* KSbOBr4 (C2/m, No. 12): ML-r2SCAN+rVV10 shifted to the HSE06 gap RI (long-wavelength limit) 2.04
* MgSb2O6 (P42/mnm), at 300 K: ML-r2SCAN+U wavenumber below which vibrational modes carry 90% of the heat current 207 1/cm
* CoSi2(111) [Fm-3m]/MoS2(0001) [R3m] interface: ML-r2SCAN+rVV10 shortest interatomic distance across the interface 2.89 Å
* Ir3Ca4 (I-43d, No. 220): ML-r2SCAN reflectance at the local minimum of the reflection spectrum 42.5 %